ML estimates for possibly hypothetical materials (not first-principles results):

non-crystalline GeO2–Y2O3–Sc2O3–Al2O3 (58.2 mol% GeO2, 17 mol% Y2O3, 14.2 mol% Sc2O3, 10.6 mol% Al2O3) by ML-HSE06 (remark: a learned potential made the glass) -> estimated bandgap with tail states 5.00 eV
amorphous Mg46La40Si14 oxide by ML-HSE06 (remark: a learned potential made the glass) -> estimated bandgap with tail states 5.00 eV
non-crystalline Ge54Si5Te28Se13 (at.%) by ML-HSE06 (remark: a learned potential made the glass) -> estimated band gap Eg excluding band-tail states 1.40 eV
amorphous As52La24Ta17Sc7 oxide by ML-r²SCAN (remark: a learned potential made the glass) -> estimated bandgap with tail states 3.75 eV